Approximate values: calculated results with some random noise added.

The table lists the approximate r2SCAN meta-GGA segregation energy from bulk Si for Si₀.₅Ge₀.₅ on (111) Si with Te substitution for either Ge or Si at the interface (1.95 x 10^14 cm^-2) (remark: the alloy is an ordered stand-in) as 0.0 eV.
For a system consisting of Si₀.₇₅Ge₀.₂₅ on (110) Si with B substitution for either Ge or Si at the interface (1.19 x 10^14 cm^-2) (remark: the alloy is an ordered stand-in), the approximate r2SCAN meta-GGA segregation energy from bulk Si is -0.16 eV.
The approximate r2SCAN meta-GGA data give the upper-bound migration energy Em parallel to the (0 1 0) plane for Ga migration by the interstitial mechanism in HfZrO4 (Pc, ordered ferroelectric, charge +3) as about 2.49 eV.
Entry for an Al–Y defect pair (AlHf–YZr) in monoclinic ordered Hf₀.₅Zr₀.₅O₂ (Pc, ordered alloy) (remark: the host may rearrange around Al_Hf–Y_Zr(0)): approximate HSE06 hybrid DFT binding energy (neutral pair from neutral constituents, positive means attraction) = about 1.46 eV.
In approximate r2SCAN+rVV10 with HSE06 band edges, the VBM of Mo₀.₅W₀.₅S₂ relative to MoSeS associated with the MoSeS/Mo₀.₅W₀.₅S₂ vdW heterojunction (remark: this method failed a lab check: barrier for holes) is about 0.13 eV.
For a Si–vacancy defect pair (SiGa–VGa) in monoclinic gallium oxide (remark: Si_Ga–v_Ga(+2) can rearrange into a lower defect; the host may rearrange around Si_Ga–v_Ga(+2); Si_Ga–v_Ga can rearrange into a lower defect; v_Ga(+1) can rearrange into a lower defect; the host may rearrange around v_Ga(+1); v_Ga can rearrange into a lower defect), approximate HSE06 hybrid DFT gives the binding energy (Si(Ga)[1+] + v(Ga)[1+] → (Si(Ga)–v(Ga))[2+], positive means attraction) as -0.11 eV.
[approximate r2SCAN (VASP, unrelaxed)] The change in electron barrier height (ΔΦB,n) for phosphorus replacing silicon at site 1 (surrounded by 2 Pt and 2 Si) in atomic plane 1 of sample 3 of an amorphous Pt₀.₅₀Si₀.₅₀ contact on silicon is -0.04 eV.
The approximate r2SCAN+rVV10 with HSE06 band edges data give the CBM of WTe₂ relative to PdSe₂ for the WTe₂/PdSe₂ vdW heterojunction as about 0.4 eV.
In the approximate r2SCAN+rVV10 description of CaSb₂O₆(10-12) with a NaAlF₄(010) overlayer, the work per unit area to separate the interface into two free surfaces is about 0.43 J/m^2.
